According to ML-HSE06 + SOC, the GaAsSb (Sb content 68.75%)–GaP heterointerface on GaAs(001) has a predicted E$_{g}$(GaAs$_{0.3125}$Sb$_{0.6875}$) of 0.65 eV.
According to ML-r2SCAN+rVV10, Bi$_{2}$CrSbS$_{6}$ (R-3m) (evaluated at temperature T = 300 K) has a phonon frequency below which 50% of the heat is carried of 31.4 1/cm.
According to ML-r²SCAN, ZrAu$_{3}$ (Pmmn) has a 650 nm reflectance of 52.0 %.
According to ML-r²SCAN, HfIrGa$_{2}$ (Cmcm) has a phonon free energy F$_{ph}$(200 K) of 0.0 meV/atom.
At the ML-r²SCAN level, Ag6Ru2Ga (P-3m1) shows a 633 nm reflectance of 64.0 %.
According to ML-vdW-DF3-opt2, TaSe$_{5}$ (Cmcm) has a cell volume per atom of 24.6 Å³/atom.
At the ML-r2SCAN+rVV10 level, Au(001) on a NiSi$_{2}$(110) substrate (remark: this method failed a lab check) shows a contact angle (CA) of 42 deg.
According to ML-r²SCAN, Ni$_{2}$BeAl (P4/mmm) has a DOS(E$_{F}$) of 0.490 per eV per atom.
According to ML-r2SCAN+rVV10, ZnC$_{4}$N$_{2}$S$_{4}$O$_{8}$F$_{12}$ (P2$_{1}$/c) has an energy separation between the two lowest conduction bands of 0.01 eV.
According to ML-r2SCAN+U+rVV10, Cd$_{3}$PuBr$_{8}$ (R-3m) has a ΔE to next VB (same spin) of 0.021 eV.
At the ML-r²SCAN level, Hf$_{4}$Ru$_{5}$In (C2/m) shows a C$_{66}$ of 101.6 GPa.
At the ML-r2SCAN shifted to the HSE06 gap level, MgCr2O7 (C2/c) shows a double refraction at long wavelengths of 0.087.